Mn₃Ni₂SO₇ [I-4] / ML-r2SCAN+U / bulk modulus B 132 GPa
Rh(100)–monolayer α-In₂Se₃ (tetrahedral In down) interface / ML-r2SCAN+rVV10 / rigid work of separation 3.16 J/m2
KBa₃Sn₂TaO₁₀(001) surface [I4mm] / ML-r²SCAN / surface energy per unit area 0.46 J/m2
AgInAl4Te8 [C2], N on Te's site / an ML model of the study of a defect (r2SCAN, against HSE06's band edges) (remark: further charges may be stable) / defect formation enthalpy at mid-gap E_F under the growth conditions most favourable to the defect 2.49 eV
CaMgC₂O₆(10-11) [R-3] contacted by ScPt₃(110) [Pm-3m] / ML-r2SCAN+rVV10 with HSE06 band edges (remark: this method failed a lab check) / n-type SBH 2.91 eV
NiTe₂–monolayer PbI₂ interface / ML-r2SCAN+rVV10 / rigid work of separation 0.20 J/m2
KBaRh3PtBi4 [P-1], (010) surface / ML-r2SCAN+rVV10 / work function Φ 3.58 eV
amorphous Ga49Sb14Se37 / ML-HSE06 (remark: a learned potential made the glass) / estimated bandgap without tail states 1.93 eV
a-(Y₂O₃)₀.₇₀₉(B₂O₃)₀.₁₀₉(SiO₂)₀.₁₈₂ / ML-r2SCAN with HSE06's shift (remark: a learned potential made the glass; this method failed a lab check) / estimated Tauc-plot optical bandgap 5.60 eV
Al0.8125Ga0.1875As/In0.9375Ga0.0625P on GaAs(001) / ML-HSE06 with spin–orbit coupling (remark: this method failed a lab check) / conduction band offset of In₀.₉₃₇₅Ga₀.₀₆₂₅P with respect to Al₀.₈₁₂₅Ga₀.₁₈₇₅As -0.39 eV
Ba₃Sr₂F₁₀ [R-3m] / ML-r2SCAN+rVV10 / ΔH_f -3.92 eV atom⁻¹
elemental bismuth (Bi) [Im-3m], dilute solid solution of cobalt / ML-r²SCAN / enthalpy of dissolution of the solute from its elemental form 1.63 eV
RbAg2AuS2 [C2/m] / ML-r2SCAN+rVV10 / m_e* 0.42 m_0
a-(MgO)₀.₄₈(SiO₂)₀.₃₇₇(La₂O₃)₀.₀₇₄(Y₂O₃)₀.₀₆₉ / ML-r²SCAN (remark: a learned potential made the glass) / estimated bandgap with tail states 4.31 eV
crystalline Co3TaC4 on amorphous ZrO2 / ML-r²SCAN (remark: a learned potential made the glass) / unrelaxed work of adhesion 1.74 J/m2
columbium (Nb), dilute solid solution of molybdenum / ML-r²SCAN / enthalpy of dissolution of the solute from its elemental form -0.27 eV
Ca₂HfO₄(111) surface [Pbam], from the bulk band edges / ML-HSE06 / valence band maximum below the vacuum level 5.85 eV
KDySe2 [R-3m] / ML-r2SCAN+rVV10 / m_e* 0.51 m_0
a-Si₁₃As₁₆Sb₂₂Te₄₆Se₃ / ML-r2SCAN+D3 (remark: a learned potential made the glass) / estimated bandgap without tail states 1.15 eV
La2ReO5 [I4/m] / ML-HSE06 / optical permittivity ε_opt 4.77
CaLiAs [Pnma] / ML-r²SCAN / hole effective mass 0.40 m_0
Ga₂O₃(01-12) [R-3c] with a RhSi(111) [P2₁3] overlayer / ML-r2SCAN+rVV10 (remark: this method failed a lab check) / work of separation 1.96 J/m2
AlIn₃Ag₂Se₆S [Cc] / ML-r²SCAN / m_e* 0.153 m_0
Mn₃Ge₇ [P-3] / ML-r²SCAN / bulk modulus B 68 GPa